Calculated results with some random noise added

Ni (Fm-3m), Pt_Ni bound to a nearest-neighbour Ni vacancy, fcc / approximate r2SCAN / energy barrier for diffusion (excluding formation) (in all three dimensions): 1.32 eV
wurtzite GaN, B on Ga's site next to C on N's site / approximate HSE06 (remark: B_Ga–C_N(+4) has rearranged away from the named sites; B_Ga–C_N(+3) has rearranged away from the named sites) / +4/+3 thermodynamic level (from VBM): -0.07 eV
CaF2 (Fm-3m), V_F-V_F pair / approximate HSE06 / binding energy for all-neutral constituents: 0.53 eV
α-Al2O3, La_Al-Si_Al pair / approximate HSE06 / binding energy, neutral complex from neutral partners: 1.07 eV
BN (F-43m), C-on-N substitution with Si occupying one B site as its nearest neighbour / approximate HSE06 / binding energy for E_F pinned at mid-gap: 1 eV
rutile SnO2, diffusing Be interstitials in charge state +2 / approximate r2SCAN / migration enthalpy (along [0 0 1]): 0.45 eV
wurtzite ZnO (P63mc), Mg_Zn-H_i pair / approximate HSE06 / binding energy (positive if they attract) (Fermi level at the conduction band's bottom): 0.26 eV
orthorhombic Si2N2O, complex of substitutional fluorine on the oxygen sublattice and phosphorus at a silicon site / approximate HSE06 / +2/+1 level below the conduction band minimum: 5.06 eV
Si-I, N substituting for Si next to an O interstitial / approximate HSE06 / energy released by the reaction N_Si(+1) + O_i(0) → N_Si–O_i(+1): 1 eV
β-Ga2O3, substitutional chlorine on the oxygen sublattice paired with lithium at a gallium site / approximate HSE06 / ε(+1/0) − E_V: 1.49 eV
quartz-type GeO2, F_O-N_O complex / approximate HSE06 (remark: F_O–N_O(+1) has rearranged away from the named sites; F_O–N_O(0) has rearranged away from the named sites) / ε(+1/0) referenced to the valence band edge: 1.16 eV
C-type Y2O3, Zr occupying one Y site adjacent to one O atom in an interstitial position / approximate HSE06 / neutral-state association energy: 3.12 eV
monoclinic HfO2 (P21/c), 1NN complex of Nb substituting for Hf with an extra H atom between lattice sites / approximate HSE06 / binding energy at E_F = mid-gap: -0.17 eV
baddeleyite (ZrO2), C on O's site next to N on O's site / approximate HSE06 (remark: C_O–N_O(+7) may not be converged; a level of C_O–N_O may be missing) / thermodynamic charge transition level (+7/+5) from the valence band: 0.05 eV
4H-SiC, O interstitial directly beside an interstitial O atom / approximate HSE06 / stabilization energy of the pair in O_i(0) + O_i(0) → O_i–O_i(0): 1.31 eV
Hf0.5Zr0.5O2 in hafnia's polar orthorhombic form, with Hf and Zr in alternate (001) planes, W_Hf-V_Hf complex / approximate HSE06 (remark: W_Hf–v_Hf(-5) may not be converged; W_Hf–v_Hf can rearrange into a lower defect; v_Hf can rearrange into a lower defect; a level of W_Hf–v_Hf may be missing) / binding energy of the pair in charge state -5: -0.2 eV
wurtzite AlN, complex of boron on the aluminum site and zirconium substituting for aluminum / approximate HSE06 / pair binding energy at total charge 0: 0.67 eV
rock-salt MgO, missing Mg atom beside a vacancy on the Mg site / approximate HSE06 (remark: the host may rearrange around v_Mg–v_Mg(+1); a lower state of v_Mg–v_Mg(+1) may be missing) / binding energy for E_F pinned at the valence band's top: 0.72 eV
cubic In2O3, Ga_In-H_i complex / approximate HSE06 / neutral complex dissociation energy: 0.37 eV
beta-Si3N4, complex of magnesium at a silicon site and oxygen substituting for nitrogen / approximate HSE06 (remark: the host may rearrange around Mg_Si–O_N(-3); the host may rearrange around O_N(-1)) / fixed-charge binding energy (q = -3): -0.37 eV
zinc-blende GaAs, vacant Ga site next to one Zn atom in place of a host Ga atom / approximate HSE06 (remark: the host may rearrange around Zn_Ga–v_Ga(-1); Zn_Ga–v_Ga can rearrange into a lower defect; v_Ga can rearrange into a lower defect) / energy released by the reaction Zn_Ga(-1) + v_Ga(0) → Zn_Ga–v_Ga(-1): 0.55 eV
GaP, +1 state of N_P–V_P pair, zinc-blende / approximate r2SCAN (remark: At the lowest form or the saddle a carrier is only weakly bound, and spreads over much of the supercell) / diffusion barrier (in all three dimensions): 3.17 eV
hafnon, HfSiO4, interstitially diffusing Ge [+4] / approximate r2SCAN (remark: r2SCAN's barrier changed by +0.46 eV from the smaller supercell to the larger, so it may not be converged in the cell's size) / migration barrier (along [0 0 1]): 1.38 eV
bulk 2H-WSe2, N at a site normally held by Se and one O atom in place of a host Se atom side by side / approximate HSE06 / location of ε(0/-1) above the valence band edge: 0.16 eV